Machine-learning estimates, not calculations

cubic Sc2O3 (space group Ia-3), C on O's site next to interstitial Be
functional: ML-HSE06
E$_{b}$ (positive means attraction) for neutral defects: 5.41 eV

c-silicon, substitutional silver impurity adjacent to the silicon self-interstitial
functional: ML-estimated HSE06
E$_{b}$ (positive means attraction) for Ag$_\text{Si}^{×}$ + Si$_\text{i}^{•}$ -> (Ag$_\text{Si}$-Si$_\text{i}$)$^{•}$: 3.14 eV

α-quartz silica (space group P3$_{2}$21, no. 154), substitutional phosphorus on the silicon site adjacent to substitutional scandium on the silicon site
functional: ML-estimated HSE06
E$_{b}$ (positive means attraction) for P$_\text{Si}^{•}$ + Sc$_\text{Si}$′ -> (P$_\text{Si}$-Sc$_\text{Si}$)$^{×}$: 1.51 eV

C (space group Fd-3m), Au on C's site next to P on C's site
functional: ML-estimated HSE06
E$_{b}$ (positive means attraction) for Au$_\text{C}$′ + P$_\text{C}^{•}$ -> (Au$_\text{C}$-P$_\text{C}$)$^{×}$: 2.28 eV

diamond-cubic germanium (space group Fd$\bar{3}$m, no. 227), substitutional bismuth impurity adjacent to a substitutional titanium impurity
functional: ML-estimated HSE06
E$_{b}$ (positive means attraction) for neutral defects: 0.14 eV

β-Ga2O3 (space group C2/m), Ca on Ga's site next to Sr on Ga's site
functional: ML-HSE06
E$_{b}$ (positive means attraction) for E$_{F}$ at midgap: -0.37 eV

rutile SnO2 (space group P42/mnm), vacancy of Sn next to interstitial Be
functional: ML-estimated HSE06
E$_{b}$ (positive means attraction) for V$_\text{Sn}^{×}$ + Be$_\text{i}^{••}$ -> (V$_\text{Sn}$-Be$_\text{i}$)$^{••}$: 1.83 eV

β-silicon nitride, substitutional silver on the silicon site adjacent to substitutional titanium on the silicon site
functional: surrogate HSE06
E$_{b}$ (positive means attraction) for Ag$_\text{Si}$′′′ + Ti$_\text{Si}$′ -> (Ag$_\text{Si}$-Ti$_\text{Si}$)′′′′: -1.26 eV

ordered Hf$_{0.5}$Zr$_{0.5}$O$_{2}$ (space group Pc, no. 7), substitutional rhenium on the zirconium site adjacent to substitutional tantalum on the hafnium site, alloy in an ordered configuration
functional: ML-predicted HSE06
E$_{b}$ (positive means attraction) for Re$_\text{Zr}$′ + Ta$_\text{Hf}^{•}$ -> (Re$_\text{Zr}$-Ta$_\text{Hf}$)$^{×}$: 0.4 eV

2H-aluminum nitride, substitutional oxygen on the nitrogen site adjacent to substitutional zirconium on the aluminum site
functional: ML-HSE06
E$_{b}$ (positive means attraction) for O$_\text{N}^{•}$ + Zr$_\text{Al}^{×}$ -> (O$_\text{N}$-Zr$_\text{Al}$)$^{•}$: 0.37 eV

monoclinic hafnium oxide (space group P2$_{1}$/c, no. 14), substitutional boron on the hafnium site adjacent to substitutional titanium on the hafnium site
functional: ML-predicted HSE06
E$_{b}$ (positive means attraction) for B$_\text{Hf}^{×}$ + Ti$_\text{Hf}^{×}$ -> (B$_\text{Hf}$-Ti$_\text{Hf}$)$^{×}$: 0.32 eV

wurtzite gallium nitride (space group P6$_{3}$mc, no. 186), substitutional fluorine on the nitrogen site adjacent to substitutional sulfur on the nitrogen site
functional: estimated HSE06
E$_{b}$ (positive means attraction) for F$_\text{N}^{×}$ + S$_\text{N}^{•}$ -> (F$_\text{N}$-S$_\text{N}$)$^{•}$: 0.69 eV

m-zirconia, substitutional barium on the zirconium site adjacent to substitutional niobium on the zirconium site
functional: surrogate HSE06
E$_{b}$ (positive means attraction) for Ba$_\text{Zr}^{•}$ + Nb$_\text{Zr}^{•}$ -> (Ba$_\text{Zr}$-Nb$_\text{Zr}$)$^{••}$: 0.16 eV

2H-MoS2 (space group P63/mmc), Ga on Mo's site next to Nb on Mo's site
functional: surrogate HSE06
E$_{b}$ (positive means attraction) for E$_{F}$ at midgap: -0.61 eV

4H-SiC (space group P63mc), Mg on Si's site next to interstitial Ni
functional: surrogate HSE06
E$_{b}$ (positive means attraction) for Mg$_\text{Si}$′ + Ni$_\text{i}^{•}$ -> (Mg$_\text{Si}$-Ni$_\text{i}$)$^{×}$: 1.97 eV

h-boron nitride, substitutional scandium on the boron site adjacent to substitutional tantalum on the boron site
functional: ML-estimated HSE06
E$_{b}$ (positive means attraction) for Sc$_\text{B}^{×}$ + Ta$_\text{B}^{×}$ -> (Sc$_\text{B}$-Ta$_\text{B}$)$^{×}$: 0.88 eV